Machine-learning estimates for known or invented materials (not calculations).

ML-r2SCAN+rVV10 gives the (01-1) surface of C9H4ClErN2O8 in P-1 (remark: 4f levels left out) an IP of 6.85 eV.
ML-r²SCAN gives a (1 1 0) slab of K2Mo2O7 (potassium dimolybdate) in C2/m, monoclinic an IP of 7.06 eV.